{"compound": "amorphous Sb36Se57S7", "method": "ML-r2SCAN with HSE06's shift", "remark": "a learned potential made the glass; this method failed a lab check", "estimated Tauc bandgap E_g [eV]": 1.33}